Learned estimates of DFT results for real and hypothetical materials:

Sc2Ir3PdSn4 [P-4m2] by ML-r²SCAN -> Im ε_inter at ħω = 0.5 eV 64
rhombohedral Ba3Tb6Ga4Ni2Ge6Pd3 [R3m] by ML-r²SCAN -> ε″(633 nm) 18.6
tetragonal SrSi2S5 [I-42d] by ML-r²SCAN -> net spin moment 0.000 μB/atom
orthorhombic GeZr7N8 [Fmmm] by ML-r²SCAN -> maximum phonon gap 62 1/cm
Y2PtAuZn4 [Amm2] by ML-r²SCAN -> speed of longitudinal sound waves 3.93 km/s
cubic In6YTe8 [Fm-3m] by ML-r2SCAN+rVV10 -> bulk modulus of elasticity 47 GPa
rhombohedral Sc2Ir2Cu [R-3m] by ML-r²SCAN -> V/N 16.4 Å^3/atom
rhombohedral Zr4Sc8Ti3N12 [R-3m] by ML-r²SCAN -> Im ε_inter at ħω = 0.75 eV 40.0